Ge₂₀H₂₀O₆ (space group P-1) by ML-r²SCAN+rVV10 => valence-band separation Ev1 − Ev2 0.141 eV
CsMgScSe3 (space group Cmcm) by ML-r²SCAN+rVV10 => valence-band separation Ev1 − Ev2 0.017 eV
Er(ClO3)3 (space group P21/c) by ML-r2SCAN => valence-band separation Ev1 − Ev2 0.000 eV
C₅H₈LiNO₄ (space group P1) by ML-r²SCAN+rVV10 => valence-band separation Ev1 − Ev2 0.077 eV
SnCuO₂ (space group C2/m) by ML-r²SCAN+rVV10 => valence-band separation Ev1 − Ev2 0.669 eV
CaTa₂V₁₂Zn₆O₄₂ (space group Pnma) by ML-r2SCAN => valence-band separation Ev1 − Ev2 0.000 eV
Cs₃MgHg₂Cl₉ (space group P-3m1) by ML-r²SCAN+rVV10 => valence-band separation Ev1 − Ev2 0.004 eV
PdSeO₃ (palladium selenite) (space group P2₁/m) by ML-r²SCAN+rVV10 => valence-band separation Ev1 − Ev2 0.467 eV